Estimated by a model fitted to DFT

I4/mcm Ta5Ge3(110) on I4/mcm Ta5Si3(101) by ML-estimated r2SCAN+rVV10 => work of separation W_sep 4.51 J/m²